Machine-learning estimates, not calculations

Task: estimate the ML-estimated HSE result for a pair made of the C self-interstitial and F at an interstitial site (Cᵢ–Fᵢ) in diamond (C).
Answer: pairing energy for neutral pair from neutral constituents (> 0 is attractive) 3.95 eV

Task: estimate the estimated HSE result for a pair made of Cl substituting for C and Y substituting for C (Cl_C–Y_C) in 4H-SiC (remark: shallow levels aren't counted).
Answer: transition level ε(0/+) measured from the VBM 2.42 eV

Q: What does ML-predicted HSE give for Re on Zr's site next to Si on Zr's site in HfZrO4 (Pc) (an ordered alloy) (remark: shallow levels aren't counted)?
A: The transition level ε(0/+) measured from the VBM is 3.76 eV.

Task: estimate the ML-predicted r²SCAN result for Mo diffusing interstitially in bixbyite In₂O₃ (q=+4).
Answer: migration barrier 1.8 eV

Q: What does surrogate HSE give for a pair made of N substituting for Si and S substituting for Si (N_Si–S_Si) in zinc-blende SiGe (atomically ordered alloy)?
A: The pairing energy for N_Si× + S_Si• → (N_Si-S_Si)• (> 0 is attractive) is 0.99 eV.

Q: What does ML-predicted HSE give for a pair made of As substituting for Mo and Cr at an interstitial site (As_Mo–Crᵢ) in 2H-MoS₂?
A: The pairing energy for neutral pair from neutral constituents (> 0 is attractive) is 1.91 eV.

Task: estimate the estimated HSE result for a pair made of Ti substituting for Hf and H at an interstitial site (Ti_Hf–Hᵢ) in m-HfO₂ (remark: shallow levels aren't counted).
Answer: transition level ε(3−/2−) measured from the VBM 5.58 eV

Q: What does surrogate HSE give for a pair made of As substituting for N and Sn substituting for Al (As_N–Sn_Al) in wurtzite AlN (P6₃mc, hexagonal) (remark: shallow levels aren't counted)?
A: The transition level ε(+/2+) measured from the VBM is 0.59 eV.